compound  space group  method  ΔH_f [eV per atom]
Zr₃DyN₂  P2₁/c, No. 14  ML-GGA-PBEsol  -1.3
W₂VSe₄S₂  P222₁, No. 17  ML-r2SCAN+rVV10  -0.8
AlTl₃S₃  P2₁/m, No. 11  ML-r²SCAN  -0.8
Ga₇RhAg₈O₁₆  R3̄m, No. 166  ML-HSE  -1.2
Mn₂Mg₃N₄  Pmmn, No. 59  ML-HSE  -0.6
Bi₃SnLi  R3m, No. 160  ML-r²SCAN  -0.1
Hf3Au2In3  P-62m  ML-r²SCAN  -0.4
CoCu₇  Fm3̄m, No. 225  ML-r2SCAN+rVV10  0.1